Within ML-r²SCAN+rVV10 with HSE06 band edges, monolayer α-In2Se3 (octahedral In down) on VN(100) (remark: this method failed a lab check) is found to have a Φ<sub>Bn</sub> of -0.50 eV. AsO(VO<sub>4</sub>) (Pnma) was studied in ML-r²SCAN+U, where its hole mass equals 3.8 m_0. Within ML-r2SCAN, a FeNiGa(0001) slab (P3m1) is found to have a work function φ of 4.48 eV. Within ML-r²SCAN+rVV10, I-42d AgGaSe2(101) on Im-3m Ta(110) (remark: this method failed a lab check) is found to have a work of separation W<sub>sep</sub> of 2.73 J m-2. Cr on Al's site in Ga7AlAs8 (F-43m) was studied in ML-r²SCAN with HSE06 band edges (remark: further charges may be stable), where its charge-state transition level (0/+1) referenced to the VBM equals 0.27 eV. Within ML-r2SCAN, a CaRh<sub>2</sub>In<sub>5</sub>(110) slab (Immm) is found to have a work function φ of 3.55 eV. the interface between rhodium(111) and silicon carbide (11−20) (4H structure) was studied in ML-r²SCAN+rVV10 with HSE06 band edges, where its Φ<sub>Bn</sub> equals 1.76 eV. the ML palladium disulfide/zirconium silicon telluride interface was studied in ML-r²SCAN+rVV10, where its unrelaxed work of adhesion equals 0.27 J m-2.